Task: estimate the ML-r2SCAN result for hexagonal KNaCu<sub>4</sub>Te<sub>4</sub> (space group #189).
Answer: mean atomic volume 25.7 Å³/atom

Q: What does ML-r2SCAN give for hexagonal La<sub>3</sub>BaAl<sub>3</sub>Zr<sub>2</sub> (space group #189)?
A: The mean atomic volume is 28.8 Å³/atom.

Task: estimate the ML-r2SCAN result for monoclinic Sn<sub>3</sub>Au<sub>4</sub>Ga<sub>7</sub> (space group #12).
Answer: mean atomic volume 20.2 Å³/atom

Q: What does ML-r2SCAN give for Fe4Ir4Ag5 (space group Fmmm)?
A: The mean atomic volume is 15.1 Å³/atom.

Task: estimate the ML-r2SCAN+rVV10 result for triclinic WOBr<sub>2</sub> (space group #2).
Answer: mean atomic volume 23.3 Å³/atom

Task: estimate the ML-r2SCAN result for trigonal CaAgTeO<sub>6</sub> (space group #149).
Answer: mean atomic volume 13.2 Å³/atom

Q: What does ML-r2SCAN give for AcCrSe3 (space group Pnma)?
A: The mean atomic volume is 23.8 Å³/atom.

Q: What does ML-r2SCAN give for In7Al2 (space group Cmcm)?
A: The mean atomic volume is 24.5 Å³/atom.

Q: What does ML-r2SCAN+rVV10 give for ordered Cs0.75Rb0.25Li2PuCl6 (space group R-3)?
A: The mean atomic volume is 27.1 Å³/atom.

Q: What does ML-revTPSS give for cubic ScHf<sub>6</sub>N<sub>8</sub> (space group #225)?
A: The mean atomic volume is 11.8 Å³/atom.

Task: estimate the ML-r2SCAN result for orthorhombic dysprosium orthovanadate (DyVO<sub>4</sub>) (space group #20).
Answer: mean atomic volume 13.5 Å³/atom

Task: estimate the ML-r2SCAN result for Zr4Co2AgGa (space group R-3m).
Answer: mean atomic volume 18.0 Å³/atom